Values estimated by a neural network for known or invented materials.

Formula	Symmetry	Functional	Interband contribution to ε2 at 0.75 eV
monoclinic Sc5S8	#12	ML-r2SCAN+rVV10	6.0
MgZnGa5	P4/mmm	ML-r²SCAN	83
hexagonal Zn2Er	#191	ML-r²SCAN	25.5
orthorhombic KGe3Te4	#65	ML-r2SCAN+rVV10	12.4
tetragonal AlNb3Ti20Ta6	#107	ML-r²SCAN	71
orthorhombic Zn3Mo2La3	#63	ML-r²SCAN	56
cubic ZnNiHfMg	#216	ML-r²SCAN	55
tetragonal Ga3Au4PtLa2	#115	ML-r²SCAN	50.1
monoclinic Re3Sc2B4	#14	ML-r²SCAN	29.0
rhombohedral Ga17HfLa	#160	ML-r²SCAN	137
monoclinic Ga3Zr2Sc2	#12	ML-r²SCAN	43.7
hexagonal Zn3Cu2NiSc3	#189	ML-r²SCAN	49.5
tetragonal ScGePtMg	#119	ML-r²SCAN	37.0
rhombohedral Mo3Nb2Ge	#166	ML-r²SCAN	60
monoclinic SnSc2Y4Ge2S3	#6	ML-r2SCAN+rVV10	15.8
cubic SiGeTe4	#225	ML-r2SCAN+rVV10	11.8
cubic NiCoTiBe	#216	ML-r²SCAN	27.2
tetragonal Be3Ir5Si2	#87	ML-r²SCAN	20.9
tetragonal CuRh2La3	#123	ML-r²SCAN	38.0
SrSiPb4	Cmcm	ML-r²SCAN	60
tetragonal CrRu4V5	#123	ML-r²SCAN	47.2
BaRuRhPt	I-4m2	ML-r²SCAN	41.4
orthorhombic Ga8In7Nb14Zr2	#69	ML-r²SCAN	47.4
orthorhombic Ti2HfAs	#63	ML-r²SCAN	36.2